formula & space group & theory & plasmonic figure of merit −ε′/ε″ at 633 nm \\
\hline
La4Pd2Ga3 & P-3m1 & ML-r2SCAN meta-GGA & 0.19 \\
Cu5Zn4 & P-1 & ML-r2SCAN meta-GGA & 3.44 \\
Co3CrP4 & I-42m & ML-r2SCAN meta-GGA & 0.02 \\
TiFe4In & F-43m & ML-r2SCAN meta-GGA & 0.11 \\